README: all listed values are machine-learned estimates of what the stated method would give and should not be cited as calculations or measurements. Some random noise has been added.

The work of separation for the Mo(110)/NaCl(110) (rock salt structure) boundary decorated with a sheet density of 4.6e14 C atoms per cm² (remark: not checked against measurements), according to ML-estimated r2SCAN, is 0.6 J/m2.
According to ML-estimated r2SCAN+rVV10, the relaxed work of separation (impurity left on the energetically preferred surface) for NiAl(110) in contact with N-ended ε-Fe2N-type Ta2N(-12-11) across an interface containing 3.9 atoms/nm² of F (remark: this method has passed no lab check, and failed one on pairs that react) equals 1.6 J/m².
Estimated relaxed work of adhesion for Ru(0001) on Y2SiO5(-111) (X2 oxyorthosilicate structure) with H at 6.6 atoms per nm² where the two meet (remark: not checked against measurements) (ML-estimated r2SCAN): 0.8 J/m2.
ML-estimated r2SCAN+rVV10 puts the interfacial work of separation (both surfaces relaxed, impurity retained by the one that binds it more strongly) for the Ag(111)/HfO2(111) (baddeleyite structure) junction incorporating F impurities at 6.2e14 cm⁻² (remark: this method failed a lab check: a work of adhesion's change between two substrates) at 2.1 J/m2.
Within ML-estimated r2SCAN+rVV10, the work of adhesion (energy per area to part the interface into relaxed surfaces, leaving the impurity where the energy is lower) for Rh(111) deposited over a sheet density of 7.0e14 S atoms per cm² on rutile-type TiO2(101) (remark: this method failed a lab check: a work of adhesion's change between two substrates) comes to 0.60 J/m².
The impurity-modified work of separation for the Pb(111)/Ti-ended Mn5Si3-type Ti5Si3(10-11) junction incorporating 9.0 atoms/nm² of S (remark: not checked against measurements), according to ML-estimated r2SCAN, is 0.35 J/m2.
Next is an interface holding O at a dose of 3.8e14 cm^-2 between Sn(100) and Co-ended FeSi-type CoSi(111) (remark: this method has passed no lab check, and failed one on pairs that react), where ML-estimated r2SCAN+rVV10 puts the relaxed film-substrate work of separation at 1.54 J/m².
For NiAl(110) deposited over a sheet density of 1.3e15 Cl atoms per cm² on LaAlO3(10-10) (rhombohedral perovskite structure) (remark: this method failed a lab check: a work of adhesion's change between two substrates), the relaxed separation work (lower of the values for leaving the impurity on the film or on the substrate) expected from ML-estimated r2SCAN+rVV10 is 0.34 J/m2.
Property: relaxed work of separation; system: an interface holding F impurities at 1.2e15 cm⁻² between Al(001) and C40-type TaSi2(0001) (remark: not checked against measurements); ML-estimated r2SCAN value: about 0.8 J/m2.
Estimated relaxed separation energy per unit area for LaAlO3(10-14) (rhombohedral perovskite structure) coated with CuPd(110), with 7.4 H atoms per square nanometre at the boundary (remark: this method failed a lab check: a work of adhesion's change between two substrates) (ML-estimated r2SCAN+rVV10): 1.2 J/m².
The ML-estimated r2SCAN value of the relaxed separation energy per unit area for an overlayer of Au(111) on TiN(001) (rock salt structure) with S at an areal density of 7.8 nm^-2 at the buried interface (remark: not checked against measurements) is 0.4 J/m².
For an interface holding Cl impurities at 9.9e14 cm⁻² between W(110) and TaN-ended ε-Fe2N-type Ta2N(10-11) (remark: not checked against measurements), we find the ML-estimated r2SCAN work of separation after relaxation to be about 0.5 J/m2.
The predicted relaxed work of separation (cost per unit area of detaching the film, with the impurity on the more favourable face) for the Mo(110)/NaCl(110) (rock salt structure) junction incorporating P at 4.6 atoms per nm² (remark: not checked against measurements), using ML-estimated r2SCAN, is about 0.2 J/m².
Modelling Zn(0001) on LaScO3(100) (orthorhombic perovskite structure) with 6.6e14 S atoms per square centimetre between them (remark: this method failed a lab check: a work of adhesion's change between two substrates) with ML-estimated r2SCAN+rVV10, one finds that the work of adhesion (energy per area to part the interface into relaxed surfaces, leaving the impurity where the energy is lower) is 1.1 J/m².
The short answer is that the ML-estimated r2SCAN+rVV10 relaxed separation work (lower of the values for leaving the impurity on the film or on the substrate) for the Pd(001)/baddeleyite-type ZrO2(-111) interface after the addition of 7.9 atoms of Cl per square nanometre (remark: this method failed a lab check: a work of adhesion's change between two substrates) is about 0.45 J/m².
